Estimates from a network trained on simulations:

Task: estimate the ML-r2SCAN+rVV10 result for the Rh(111)/InSe monolayer junction.
Answer: unrelaxed work of separation 1.19 J/m²